Estimates, from a fitted model

ML-estimated E_g [eV]:
LiGaS0.03O1.97 5.43
Sr3Mn2O7 1.39
Cs3Lu6ClO10 5.00
La0.8Y0.2H3 2.08
As2Rh0.8Pt0.2 0.72
In3AgS5 1.76
Pb1.8236Sr0.0564Ta15O32 0.58
Rb0.9Cs0.1Cl 8.17
RbTa3CuO9 2.45
Zn0.7Hg0.3Te 1.15
La2Mn2Se2S3 1.39
Mg0.9N2SiZn0.1 5.47
KZnBiO3 (space group P-1) 2.68
K0.8Rb0.2CaBO3 5.98
EuFeO3Cl 1.86
ZrTeO5 3.76
Mg6Ta3In3Si2O22 4.64
Ba2RbB3O7 (space group Pmn21) 5.33
Rb3PTe12O40 2.90
Na0.95Li0.05InSe2O6 (space group Pnma) 4.77
AlSbCd2Cl4 2.82
Ag2Sn0.25Ge0.75Te3 0.30
Ga0.7Hg0.1Sb0.9Te0.3 0.63
Sc0.95In0.05CuO2 3.85
CsHg4In5Se12 1.52
SrLiBi5O9 2.76
NaPbPSe4 (space group Pna2_1) 1.96
Ge0.18TePb0.82 0.29
Cu3Ta5NO14 2.33
Sb0.8Bi0.2SBr 2.00
lanthanum dysprosium oxide 5.45
CoAg2Ge3S8 2.11